Approximate values from a learned model for possibly hypothetical materials:

[ML-r2SCAN meta-GGA] rhombohedral Ba2MgLa2O6 [R-3m, no. 166]: hole polaron binding energy = 246 meV
[ML-r2SCAN meta-GGA] LaRhSb [F-43m]: hole polaron binding energy = 7.4 meV